# A fitted model's guesses for possibly hypothetical materials

When Al₄As₃PO₁₂ (space group P6₃22) is calculated with ML-r2SCAN+rVV10, the predicted band gap is 4.37 eV.